Task: estimate the ML-r²SCAN result for the tetragonal ZrAuSb (001) surface [P4/nmm].
Answer: r2SCAN-calculated hydrogen adsorption energy ΔE_H 0.1 eV

Q: What does ML-RPBE give for the orthorhombic La₃Y₂Ag₃ (103) surface [Immm]?
A: The Ead of N using RPBE is -2.5 eV.